Machine-learning estimates, not calculations

In2O3(100) on NaI(100) / ML-r²SCAN+rVV10 / work of separation 0.97 J/m²
Fm-3m Co(111) on P4/mmm CoPt(001) / ML-r²SCAN+rVV10 / work of separation 4.79 J/m²